# Values estimated by a neural network for possibly hypothetical materials (not calculations)

According to ML-r2SCAN+rVV10, the interface between Ag(111) and Li2O(110) (remark: this method failed a lab check) has an interfacial work of separation of 0.81 J/m^2.
According to ML-r2SCAN+rVV10, the interface between Sb(0001) and BeAl2O4(100) (remark: this method failed a lab check) has an interfacial work of separation of 0.54 J/m^2.
At the ML-r2SCAN+rVV10 level, the interface between Au(111) and NaF(001) (remark: this method failed a lab check) shows an interfacial work of separation of 0.40 J/m^2.
According to ML-r2SCAN+rVV10, Mg(0001) on GaN(10−10) (wurtzite structure) (remark: this method failed a lab check) has an interfacial work of separation of 1.75 J/m^2.